Estimates for ideal, clean interfaces

Compound	Functional	Remark	Work of separation [J/m2]
rhombohedral RbPrSe₂(101̄4) with a tetragonal TiAl₃(001) overlayer	ML-r²SCAN+rVV10	this method failed a lab check: work of separation	0.97
monoclinic Gd₃BiO₃(100) with a cubic AgCl(100) overlayer	ML-r²SCAN+rVV10	-	1.03
hexagonal CuS(0001) with an A15 Nb₃Au(111) overlayer	ML-r²SCAN+rVV10	-	3.94
Fd-3m NdPt2(111) on Im-3m Cr(100)	ML-r²SCAN+rVV10	-	3.1